Estimates from a network trained on simulations for real and hypothetical materials

Calculations on Ge<sub>29</sub>C<sub>31</sub> (Cm) with ML-DD-RSH-CAM yield an estimated band-gap energy of 2.53 eV.
With ML-r2SCAN, we obtain for GaCa<sub>3</sub>P<sub>3</sub> (Pnma) (300 K) an isotopically pure κ<sub>ph</sub> of 2.73 W m-1 K-1.
Calculations on a single calcium impurity atom in aluminum with ML-r2SCAN yield a heat of solution with respect to the pure elemental solute of 0.26 eV.
With ML-r2SCAN+U, we obtain for Pb5SrSb2O11 (Cmcm) a hole effective mass m<sub>p</sub>* of 2.01 m0.
With ML-r2SCAN+rVV10, we obtain for Co (0001) on top of Li<sub>2</sub>SiO<sub>3</sub> (100) (remark: this method failed a lab check) a work of separation W<sub>sep</sub> of 0.56 J/m^2.
Calculations on the crystalline VWC<sub>2</sub>–a-ZrO<sub>2</sub> interface with ML-r2SCAN (remark: a learned potential made the glass) yield a work per unit area to separate the interface without relaxation of 1.43 J/m^2.
Calculations on Sc<sub>As</sub> in Sc<sub>5</sub>B<sub>2</sub>As<sub>3</sub>Se<sub>15</sub> (P2<sub>1</sub>/m) (Δμ at the growth limit of lowest defect ΔH<sub>f</sub>) with ML-r2SCAN+rVV10 with HSE06 band edges (remark: further charges may be stable) yield a defect formation energy with E<sub>F</sub> halfway between the VBM and CBM of 0.31 eV.
With ML-r2SCAN, we obtain for the (0001) surface of Mg6N3IBr2 (P-3m1) an ionization potential of 5.74 eV.
Calculations on In<sub>3</sub>CuY<sub>2</sub> (Cm) with ML-r2SCAN yield an enthalpy of formation of -0.52 eV per atom.
Calculations on NbNiS<sub>3</sub> (P2<sub>1</sub>/m) with ML-HSE06 yield an estimated band-gap energy of 0.00 eV.
Calculations on C<sub>N</sub> in AlSi<sub>3</sub>N<sub>5</sub> (Pna2<sub>1</sub>) with ML-DD-RSH-CAM (remark: further charges may be stable) yield an acceptor ionization energy (0/-) of 2.79 eV.
Calculations on the Fe<sub>3</sub>Si/Ge (111) metal-semiconductor junction with ML-r2SCAN with HSE06 band edges (remark: this method failed a lab check) yield an electron Schottky barrier of 0.55 eV.
Calculations on the Ti<sub>2</sub>Pd<sub>3</sub>/α-Ga<sub>2</sub>O<sub>3</sub> (0001) metal-semiconductor junction with ML-r2SCAN with HSE06 band edges (remark: this method failed a lab check) yield an electron Schottky barrier of 0.27 eV.
Calculations on a Ti<sub>3</sub>B<sub>4</sub> (001) [Immm]/LaAsTe (001) [Pnma] stack with ML-r2SCAN+rVV10 with HSE06 band edges (remark: this method failed a lab check) yield an electron Schottky barrier of -0.10 eV.
With ML-r2SCAN+rVV10, we obtain for a (010)-oriented Ta(OH)<sub>2</sub>I·2H<sub>2</sub>O surface (C2/c) (from the bulk band edges) an ionization potential of 6.01 eV.
With an ML model of a dielectric-dependent hybrid + spin-orbit coupling, we obtain for the LaSc<sub>0.5</sub>Al<sub>0.5</sub>O<sub>3</sub>/KNb<sub>0.75</sub>Ta<sub>0.25</sub>O<sub>3</sub> heterojunction on a (001) La<sub>0.5</sub>Bi<sub>0.5</sub>AlO<sub>3</sub> substrate (remark: this method failed a lab check) a ΔE<sub>v</sub> (LaAl<sub>0.5</sub>Sc<sub>0.5</sub>O<sub>3</sub> relative to KTa<sub>0.25</sub>Nb<sub>0.75</sub>O<sub>3</sub>) of 0.06 eV.
With ML-r2SCAN, we obtain for amorphous tellurium tantalum oxynitride (Te<sub>0.75</sub>Ta<sub>0.25</sub>O<sub>1.342</sub>N<sub>0.522</sub>) (remark: a learned potential made the glass) a ΔE<sub>f</sub> of -1.45 eV per atom.
Calculations on a PdCoO<sub>2</sub> (01-12) [R-3m]/MgO (100) [Fm-3m] stack, coincidence cell 2 with ML-r2SCAN+rVV10 with HSE06 band edges (remark: this method failed a lab check) yield an electron Schottky barrier of 4.10 eV.
Calculations on Au (001) on top of KBr (110) with ML-r2SCAN+rVV10 with HSE06 band edges yield an electron Schottky barrier of 2.85 eV.
With ML-r2SCAN, we obtain for a (102)-oriented Ir<sub>4</sub>FeMg<sub>3</sub>Lu<sub>6</sub> surface (I4/mmm) a WF of 3.40 eV.
With ML-r2SCAN, we obtain for the crystalline W<sub>3</sub>HfC<sub>4</sub>–a-HfO<sub>2</sub> interface, with 2 O/nm² at the interface (remark: a learned potential made the glass; this method failed a lab check) an effective work function (EWF) of 4.80 eV.
Calculations on amorphous hafnium aluminum scandium oxynitride (Hf<sub>0.57</sub>Al<sub>0.27</sub>Sc<sub>0.16</sub>O<sub>0.784</sub>N<sub>0.668</sub>) with ML-r2SCAN+rVV10 (remark: a learned potential made the glass) yield an energy of formation of -2.66 eV per atom.
Calculations on V<sub>Tc</sub> (q = 0) in TcGd<sub>2</sub>O<sub>5</sub> (P4/n) (Tc-rich conditions) with ML-r2SCAN yield a formation energy E<sub>f</sub> of 5.83 eV.
With ML-r2SCAN, we obtain for Nb<sub>2</sub>Co<sub>2</sub>P<sub>4</sub>RhS<sub>9</sub> (C2) (remark: without LO-TO splitting) a top zone-centre optical mode of 538 cm-1.